Estimates for ideal, clean interfaces

## cubic TmNiSb (110) with a hexagonal Ti3Se4 (10-10) overlayer
estimated r2SCAN+rVV10 results
remark: this method failed a lab check: work of separation
work of separation: 1.5 J/m²